# Surrogate-model predictions for known or invented materials (not calculations)

Dy2 F7 O4 Sc3(201) surface (P2₁/m)
functional: ML-DFT-r2SCAN
remark: 4f levels left out
IP: 6.97 eV

ZrNbRh6 (Fm-3m), (111) surface
functional: ML-DFT-r2SCAN
electron work function: 4.65 eV

Cr1 Ta4(101) surface (I4/m)
functional: ML-DFT-r2SCAN
electron work function: 3.94 eV

P3₁21 IrGe₄(0001) contact on F4̄3m GaP(110)
functional: ML-r2SCAN+rVV10 with HSE06 band edges
remark: this method failed a lab check
n-type SBH: 1.32 eV

Fr2Si3O7 (Cmc21), (100) surface
functional: ML-DFT-r2SCAN
IP: 4.66 eV

Ca2AuZn3Al4 (P-4m2), (101) surface
functional: ML-DFT-r2SCAN
E_surf: 1.10 J m-2

amorphous indium-magnesium-tellurium-selenium (39 at.% In, 18 at.% Mg, 38 at.% Te and 5 at.% Se)
functional: ML-r2SCAN+rVV10
remark: a learned potential made the glass
per-atom formation energy: -0.48 eV atom⁻¹

Mg1 S4 Y2(111) surface (Fd3̄m), from the bulk band edges
functional: ML-DFT-HSE06
IP: 5.56 eV

Al1 Ni1 O7 Pr3 (P6₃)
functional: ML-DFT-r2SCAN
compression modulus: 129 GPa

β-Ga₂O₃(001) contacted by Sc₃CoC₄
functional: ML-DFT-r2SCAN
interfacial energy per unit area (γ_int): -2.87 J m-2

LiGeSbF6 (P3), F vacancy
functional: ML-r2SCAN with HSE06 band edges
remark: further charges may be stable
(+1/0) defect level above the top of the valence band: 3.24 eV

BiGeTe3 (C2/m), (001) surface
functional: ML-RPBE
adsorption energy of atomic hydrogen at the GGA-RPBE level: 0.96 eV

Au1 Cs1 O1 Rb8 (Cmcm), Au and Rb on each other's sites, charge: 0
functional: ML-DFT-r2SCAN
formation energy of a close antisite pair: 1.17 eV

amorphous Si₁₉.₅P₉.₉B₄.₃Zr₁.₈O₄₅.₈N₁₈.₇
functional: ML-DFT-r2SCAN
remark: a learned potential made the glass
total dielectric constant (electronic + ionic): 5.50

I4/mmm TiAl3(112) on R-3m Au(10-11)
functional: ML-r2SCAN+rVV10 with HSE06 band edges
remark: this method failed a lab check
n-type SBH: 0.59 eV

Tl3GaSb4 (P-43m)
functional: ML-r2SCAN+rVV10
compression modulus: 41.1 GPa

In₀.₈₁₂₅Al₀.₁₂₅Ga₀.₀₆₂₅As/Hg₀.₁₈₇₅Cd₀.₈₁₂₅Se (substrate: GaSb(001))
functional: ML-HSE06 + SOC
remark: this method failed a lab check
VBM of In₀.₈₁₂₅Al₀.₁₂₅Ga₀.₀₆₂₅As relative to Hg₀.₁₈₇₅Cd₀.₈₁₂₅Se: 0.61 eV

Ba2 F7 V1 (C2/c)
functional: ML-DFT-r2SCAN
hole effective mass: 48 m₀

BaSn₀.₅Ge₀.₅O₃/BaSnO₃ (substrate: BaSn₀.₅Ge₀.₅O₃(001))
functional: an ML model of a dielectric-dependent hybrid + SOC
remark: this method failed a lab check
CBM of BaSnO₃ relative to BaSn₀.₅Ge₀.₅O₃: 1.05 eV

Cu4 Sb1 Sn1 (F4̄3m)
functional: ML-DFT-r2SCAN
modulus of rigidity: 29.2 GPa

amorphous Sb5Te81Se14
functional: ML-r2SCAN+rVV10
remark: a learned potential made the glass
per-atom formation energy: 0.10 eV atom⁻¹

amorphous Al₂₁.₇Ga₁₆.₆Sr₄.₃O₄₈.₈N₈.₆
functional: ML-DFT-r2SCAN
remark: a learned potential made the glass
ΔE_form: -2.51 eV atom⁻¹

Pmn2₁ Cu₂ZnSiS₄(010) on a P3̄1m PbSb₂O₆(101̄2) substrate
functional: ML-r2SCAN+rVV10
remark: this method failed a lab check
interface separation energy: 0.62 J m-2

Zn(0001)/Ta₂O₅(100) interface
functional: ML-r2SCAN+rVV10
remark: this method failed a lab check
work of interfacial separation per unit area: 0.50 J m-2

KFe(CO4)2·H2O (P21/m)
functional: ML-r2SCAN+U and HSE06
high-frequency dielectric constant ε∞: 2.66

O1 Tc2 Ti6(110) surface (P4₂/mnm)
functional: ML-DFT-r2SCAN
E_surf: 2.28 J m-2

Ba1 Co2 Si2(001) surface (I4/mmm)
functional: ML-DFT-r2SCAN
E_surf: 0.91 J m-2

Ni(111)/ZrC(001) interface
functional: ML-r2SCAN+rVV10
remark: this method failed a lab check
work of interfacial separation per unit area: 3.15 J m-2

Sn(100)/SrHfO₃(001) interface
functional: ML-r2SCAN+rVV10 with HSE06 band edges
n-type SBH: 1.86 eV

Co5 I2 O12 (R3̄)
functional: ML-DFT-r2SCAN
formation energy: -0.82 eV atom⁻¹

Au3 Bi1 Sb3 Zn1 (P6₃/mmc)
functional: ML-r2SCAN+rVV10
modulus of rigidity: 18.4 GPa

Ru(0001)/ZrSi₂(111) interface
functional: ML-r2SCAN+rVV10
remark: this method failed a lab check
work of interfacial separation per unit area: 4.22 J m-2